A fitted model's guesses (not first-principles results):

At the ML-r2SCAN level, the (1 0 0) facet of Co4Pd12Se7 (space group I-43m, #217) shows a surface formation energy of 0.88 J/m².

At the ML-r2SCAN+rVV10 level, the (01-11) facet of Rb6OBr4 (space group R-3c, #167) shows a surface formation energy of 0.27 J/m².

At the ML-r2SCAN level, the (2 0 1) facet of CoPd5Se (space group P4/mmm, #123) shows a surface formation energy of 1.19 J/m².

At the ML-r2SCAN level, the (100) surface of ZnRuSe4 (space group P21/c) shows a surface formation energy of 0.58 J/m².

At the ML-r2SCAN level, the (1 1 -1) facet of Nd6Mg3O2N2Te6F2 (space group P-1, #2) shows a surface formation energy of 0.55 J/m².

At the ML-r2SCAN+rVV10 level, the (1 1 0) facet of RbLuCdTe3 (space group Cmcm, #63) shows a surface formation energy of 0.44 J/m².

According to ML-r2SCAN, the (110) surface of CaLaPd5Ga2 (space group P4/mmm) has a surface formation energy of 1.09 J/m².

According to ML-r2SCAN, the (1 0 0) facet of HfAgGeAs (space group P4/nmm, #129) has a surface formation energy of 1.20 J/m².

According to ML-r2SCAN, the (001) surface of CdGaAlSiAs4 (space group P2221) has a surface formation energy of 0.75 J/m².

According to ML-r2SCAN+rVV10, the (100) surface of Ba2HgBi2 (space group Cmc21) has a surface formation energy of 0.64 J/m².

At the ML-r2SCAN+rVV10 level, the (112) surface of KGeTe2 (space group P21/c) shows a surface formation energy of 0.29 J/m².

At the ML-r2SCAN level, the (1 0 0) facet of Hf2Rh5Sb (space group Pbam, #55) shows a surface formation energy of 2.03 J/m².

According to ML-r2SCAN+rVV10, the (1 1 1) facet of SnNbO3 (space group Fd-3m, #227) has a surface formation energy of 0.46 J/m².

According to ML-r2SCAN, the (1 1 -2) facet of MgIrBr6 (space group C2, #5) has a surface formation energy of 0.13 J/m².

At the ML-r2SCAN level, the (110) surface of LaRuIrSi2 (space group I-4m2) shows a surface formation energy of 1.83 J/m².

According to ML-r2SCAN, the (0 0 1) facet of Ta2Ni3C4 (space group C2/m, #12) has a surface formation energy of 1.53 J/m².

At the ML-r2SCAN level, the (1 0 3) facet of MgIn2SiP4 (space group I-42m, #121) shows a surface formation energy of 0.92 J/m².

According to ML-r2SCAN, the (1 0 1) facet of W24Mo7Ge (space group P4/mmm, #123) has a surface formation energy of 3.45 J/m².

At the ML-r2SCAN level, the (1 1 0) facet of ScVNb2 (space group F-43m, #216) shows a surface formation energy of 1.76 J/m².

At the ML-r2SCAN level, the (1 1 -1) facet of La4RuRh (space group P21/c, #14) shows a surface formation energy of 0.74 J/m².

At the ML-r2SCAN level, the (0001) facet of MnFeCdCu (space group P-3m1, #164) shows a surface formation energy of 0.85 J/m².

According to ML-r2SCAN, the (1 0 0) facet of PrMoN3 (space group Ama2, #40) has a surface formation energy of 1.11 J/m².

According to ML-r2SCAN, the (10-10) facet of Ce4Ir7As6 (space group P63/mmc, #194) has a surface formation energy of 1.18 J/m².

According to ML-r2SCAN, the (2-1-13) surface of Bi6ZnO12 (space group R-3) has a surface formation energy of 0.34 J/m².